Surrogate-model predictions

formula; functional; remark; work of separation per unit area [J m-2]
R3m NiS(02-21) on P212121 Ag2SiO3(001); surrogate r2SCAN+rVV10; this method failed a lab check: work of separation; 1